Machine-learning estimates for materials that may not exist (not calculations)

Calculations on CsP3Sn (R-3m) with ML-r²SCAN yield an electron effective mass of 0.47 electron masses.
With ML-r²SCAN, we obtain for GaO8Rb3Ta2 (P-3m1) a bulk modulus of 56 GPa.
Calculations on glassy Al10Co76P14 with ML-r²SCAN (remark: a learned potential made the glass) yield a density of 7.71 g/cm³.
With ML-r2SCAN with HSE06's shift, we obtain for As12S6Sb61Te21 glass (remark: a learned potential made the glass; this method failed a lab check) a predicted Tauc gap of 0.30 eV.
Calculations on Al7Au3Gd (R-3c) with ML-r²SCAN yield a shear modulus of 71 GPa.
Calculations on a (010)-oriented AgHf2Nb surface (Cmcm) with ML-r2SCAN+rVV10 yield a work function of 4.40 eV.
With ML-r2SCAN+U, we obtain for Sr2Y2CoW2O12 (R-3m) a hole mass of 4.6 m_e.
With ML-r²SCAN, we obtain for La2O3-TiO2-SiO2 glass (28.2 mol% La2O3 and 28.2 mol% SiO2, balance TiO2) (remark: a learned potential made the glass) a predicted gap with tail states of 3.56 eV.
Calculations on a nitrogen substitutional on oxygen in PZT 25/75 (I4mm) (in the growth limit that most favours this defect) with ML-r2SCAN with HSE06 band edges (remark: further charges may be stable) yield a formation energy with Fermi level in mid gap of 2.55 eV.
Calculations on a chromium substitutional on tin in O20Sn7Ti3 (Cmmm) with ML-HSE (remark: further charges may be stable) yield a transition level above valence band (+1/0) of 0.67 eV.
Calculations on F-43m GaAs(100) on R-3m KLaS2(0001), fit 3 with ML-r2SCAN+rVV10 with HSE06 band edges yield a valence offset (film less substrate) of 1.96 eV.
With an ML model of a dielectric-dependent hybrid + spin-orbit coupling, we obtain for the junction between β-Al0.25In0.25Ga1.5O3 and β-(Al0.75In0.25)2O3, (001) orientation, at the in-plane lattice constant of β-Al1.25In0.25Ga0.5O3 (remark: this method failed a lab check) a hole barrier from the first layer into the second of 0.26 eV.
Calculations on monolayer HfSe2 on Cd(0001) with ML-r2SCAN+rVV10 with HSE06 band edges (remark: this method failed a lab check) yield an electron barrier of 0.18 eV.
Calculations on SrTaPO6 (P-3m1) with ML-r²SCAN yield a static dielectric constant of 14.0.
Calculations on SnO2-P2O5-Ga2O3 glass (29.9 mol% P2O5 and 9 mol% Ga2O3, balance SnO2) with ML-r2SCAN+rVV10 (remark: a learned potential made the glass) yield a Young's modulus of 76 GPa.
Calculations on an AuCo/HfSiO4 gate stack, with 4.5 interfacial O atoms per nm² with ML-r²SCAN (remark: a learned potential made the glass) yield a unrelaxed work of separation of 1.41 J/m².
With ML-r²SCAN, we obtain for PbO-ZrO2 glass (34 mol% ZrO2, balance PbO) (remark: a learned potential made the glass) a static dielectric constant of 21.6.
With ML-r²SCAN, we obtain for glassy Ni61Si7Ti25W7 (remark: a learned potential made the glass) a density of 8.39 g/cm³.
With ML-r²SCAN, we obtain for B6Ir9Tm2 (P6/mmm) a plasma frequency of 3.96 eV.
With ML-r2SCAN+rVV10, we obtain for Nb2AgS4 (2L) (remark: this method failed a lab check) a work of separation of 0.406 J/m².
Calculations on a (0001)-oriented AlGaNNi2 surface (P-3m1) with ML-RPBE yield an adsorption energy of CO by RPBE of -0.94 eV.
Calculations on AgCdK3Sb2 (Pc) with ML-r²SCAN yield a formation energy of -0.48 eV per atom.
With ML-r²SCAN, we obtain for InLiMg2O4 (P4/mmm) a shear modulus of 95 GPa.
Calculations on C3S (I4/mcm) with ML-r2SCAN0 yield an electronic permittivity of 2.98.